Rough figures, taken from calculations and perturbed at random

compound, case, functional, remark, result
hexagonal GaN, C on N's site next to Zn on Ga's site, approximate HSE06, the host may rearrange around C_N(+3), energy released by the reaction C_N(+3) + Zn_Ga(0) + h⁺ → C_N–Zn_Ga(+4) 3.55 eV
"Hf0.5Zr0.5O2 in hafnia's polar orthorhombic form, with Hf and Zr in alternate (001) planes", complex of an Al_Hf substitution and aluminum replacing a hafnium atom, approximate HSE06, -, binding energy evaluated at mid-gap 0.21 eV
m-ZrO2, Ga on Zr's site next to Ge on Zr's site, approximate HSE06, the host may rearrange around Ga_Zr–Ge_Zr(+2); the host may rearrange around Ga_Zr(+2), binding energy evaluated at the host's own trapped hole's level 0.34 eV
rutile TiO2, vacancy of O next to interstitial H, approximate HSE06, sensitive to the host's soft mode; the atom fills the vacancy, E_B (neutral) 0.91 eV